Rough figures, taken from calculations and perturbed at random.

The approximate r2SCAN data give the activation energy of the diffusion coefficient for Mn migration by the vacancy mechanism in Pt (Fm-3m, fcc, on Pt's site, paired with a vacancy of Pt) (remark: In r2SCAN the guest polarises the host, so that the supercell has 16 Bohr magnetons at the lowest form, and 8 at the saddle) as about 2.23 eV.
As for the junction between aluminum antimonide and InxGa1−xSb (x = 0.375) on InAs(001), the conduction band offset ΔEc (positive if lower in AlSb) with approximate HSE06 + spin-orbit coupling comes out at -0.4 eV.
The Schottky barrier to the conduction band obtained with approximate r2SCAN with HSE06 band edges for the YGa6/InGaP2 (110) metal-semiconductor junction (remark: this method failed its lab check) is 0.25 eV.
Approximate HSE06 predicts the Eb (EF at the VBM, positive means attraction) for the oxygen-vacancy pair (O_P–Va_P) in cubic GaP (remark: the host may rearrange around O_P–v_P(+2); O_P–v_P can rearrange into a lower defect; v_P can rearrange into a lower defect) to be -0.09 eV.
For a system consisting of the aluminum-lanthanum pair (Al_Zr–La_Hf) in HfZrO4 (Pc, an ordered alloy) (remark: the host may rearrange around Al_Zr–La_Hf(0)), the approximate HSE06 Eb (neutral pair from neutral constituents, positive means attraction) is about 1.95 eV.
The approximate r2SCAN prediction for the 3D migration barrier of Zn_i diffusion in tetragonal ZrO2 (P4_2/nmc, +2 charge state) (remark: r2SCAN's barrier changed by +0.35 eV from the smaller supercell to the larger, so it may not be converged in the cell's size; With this defect the whole of the smaller supercell can distort from the tetragonal structure, and fall in r2SCAN by 0.3 eV; The lowest form's or the saddle's largest moves, in the smaller cell and then in HSE06, add up to over 0.8 Å, so HSE06's value is less sure) is 2.53 eV.
In the approximate r2SCAN+rVV10 description of a cubic ruthenium ditelluride (110)/inverse perovskite potassium auride oxide (110) stack, the ideal work of separation (W_sep) is about 1.2 J/m².
The approximate r2SCAN value of the minimum computed energy of the pair at 3.66 Å relative to the pair at its shortest separation (total charge -4) for the carbon-carbon pair (C_O–C_O) in monoclinic ZrO2 (remark: a level of C_O–C_O may be missing) is about -0.2 eV.
The approximate r2SCAN free energy of solute segregation to grain boundaries for the Ga impurity in Pt at T = 800 K is about -0.24 eV.
The conduction band offset ΔEc (positive if lower in SrHBr) that approximate r2SCAN+rVV10 with HSE06 band edges assigns to the orthorhombic CsS (011)/tetragonal strontium hydride bromide (001) heterojunction is 1.61 eV.
Approximate r2SCAN (VASP, relaxed, force limit: 0.01) puts the electron SBH shift for the P_Si defect coordinated to 3 Ge and 1 Si at site 2 in plane 2 of Si0.5Ge0.5/a-Ti0.50(Si,Ge)0.50 junction sample 11 at about -0.67 eV.
Approximate r2SCAN | a substitutional Sn impurity (Al or Ga site) at the AlAs/GaAs(001) interface (1.56×10¹⁴ per cm²) | bulk-to-interface segregation energy ΔE_seg (AlAs bulk reference) | about 0.03 eV
Entry for the Ru impurity in Ni at T = 750 K: approximate r2SCAN free energy of solute segregation to grain boundaries = -0.41 eV.
